Output of a DFT surrogate for possibly hypothetical materials (not simulated directly)

We ran ML-r2SCAN+rVV10 with HSE06 band edges on R-3m GaGeTe(0001) on Pna21 CdP2(100) and found that its VBM of the film relative to the substrate is 0.05 eV.
We ran ML-r2SCAN+rVV10 on cubic NaBr(100) on hexagonal CaTa₄O₁₁(101̄2) (remark: this method failed a lab check) and found that its W_sep is 0.61 J/m^2.
When R-3m NaTmS2(10-14) on Fm-3m AgCl(100) is calculated with ML-r2SCAN+rVV10 with HSE06 band edges (remark: 4f levels left out), the VBM of the film relative to the substrate is 0.17 eV.
When Ge₃P₂WS₇ (space group P3m1, no. 156) (temperature: 300) is calculated with ML-r2SCAN+rVV10, the average lattice thermal conductivity κL at 300 K without isotope scattering (Boltzmann transport equation, r2SCAN) is 9.9 W m-1 K-1.
When a (130) slab of Ca₃Sb₄ (space group Fdd2, no. 43) (from the bulk band edges) is calculated with ML-hybrid DFT (HSE06), the ionisation energy is 4.29 eV.
When NaZn(NH)(NH2) (space group Pnma) is calculated with ML-DFT (r2SCAN) (remark: without LO-TO splitting), the highest-frequency Γ mode without LO–TO splitting is 3523 cm-1.
When the AlₓGa₁₋ₓSb (x = 0.875)/In₀.₁₈₇₅Al₀.₈₁₂₅As₀.₁₂₅Sb₀.₈₇₅ heterojunction grown on InAs(110) is calculated with ML-HSE06 + spin-orbit coupling (remark: this method failed a lab check), the CBM of the second layer relative to the first layer is -0.01 eV.
When tetragonal Ba₃TiS₅(001) with a cubic Si(100) overlayer is calculated with ML-r2SCAN+rVV10 with HSE06 band edges, the VBM of the film relative to the substrate is 0.80 eV.
We ran ML-r2SCAN+rVV10 on a (131) slab of Y₄Sb₃S (space group Cmmm, no. 65) and found that its work function φ is 3.52 eV.
We ran ML-r2SCAN+rVV10 on the (010) surface of Na2ZrCS4 (space group P2/c) and found that its ionisation energy is 5.21 eV.
We ran ML-r2SCAN with HSE06's shift on amorphous Al55Ca35B10 oxide (remark: a learned potential made the glass; this method failed a lab check) and found that its predicted E_Tauc is 5.59 eV.
When a VSe₂ contact to monolayer PdSe₂ is calculated with ML-r2SCAN+rVV10, the unrelaxed work of separation W_sep is 0.29 J/m^2.
When Hf3SbS8 (space group R-3m) is calculated with ML-r2SCAN+rVV10, the enthalpy of formation is -1.40 eV/atom.
When Cu₁₄TaSc₂CsO₁₂ (space group C2, no. 5) (at 300 K) is calculated with ML-DFT (r2SCAN), the phonon thermal conductivity of the isotopically pure crystal is 1.43 W m-1 K-1.
When Pu(S) in BaPuS₃ (space group P2₁/m, no. 11) (in the growth that favours it most) is calculated with ML-r2SCAN+rVV10 with HSE06 band edges (remark: further charges may be stable), the midgap formation energy is 1.84 eV.
We ran ML-r2SCAN with HSE06 band edges on Srᵢ in SrB₄S₇ (space group Pmn2₁, no. 31) (in the growth that favours it most) (remark: further charges may be stable) and found that its midgap formation energy is 6.04 eV.
When Ca8Al7GaP8SeO7 (space group P63mc) (at 300 K) is calculated with ML-DFT (r2SCAN), the phonon thermal conductivity of the isotopically pure crystal is 4.7 W m-1 K-1.
When a-(TiO₂)₀.₇₅(WO₃)₀.₂₅ is calculated with ML-DFT (r2SCAN) (remark: a learned potential made the glass), the dielectric constant κ (static) is 23.4.
We ran ML-DFT (r2SCAN) on K3Y(BO3)2 (space group Pnnm) and found that its εs is 9.0.
When interstitial N in Sr(TeON)2 (space group C2/c) is calculated with ML-hybrid DFT (HSE06) (remark: further charges may be stable), the (+/0) defect level above the top of the valence band is 1.08 eV.
When Cr36Se35S (space group P3m1) is calculated with ML-HSE06+D3, the enthalpy of formation is -0.70 eV/atom.
We ran ML-hybrid DFT (HSE06) on a (001) slab of CrGePtN₂O₁₂ (space group P4/n, no. 85) (from the bulk band edges) and found that its ionisation energy is 8.94 eV.
When the CrB/β-Ga₂O₃(010) interface is calculated with ML-r2SCAN with HSE06 band edges (remark: this method failed a lab check), the electron injection barrier is 0.45 eV.
We ran ML-r2SCAN+rVV10 on hexagonal CdS(112̄0) on orthorhombic SrSi₆N₈(100) (remark: this method failed a lab check) and found that its W_sep is 1.23 J/m^2.